bismuth-II, dilute Mn impurity; ML-r²SCAN+rVV10; impurity solution energy relative to its pure element: 0.7 eV
non-crystalline Ti–As–Te–Se (18 at.% Ti, 25 at.% As, 44 at.% Te and 13 at.% Se); ML-r²SCAN+rVV10 (remark: a learned potential made the glass); E: 25 GPa
Mg2CuIn(10-13) slab (P63/mmc); ML-GGA-PBEsol; surface energy: 0.8 J m⁻²
Ca4ZnAg2GeSe5S3 (Cm); ML-r²SCAN, quasi-harmonic to first order; mean linear thermal expansion coefficient at 300 K from r2SCAN: 14 ppm/°C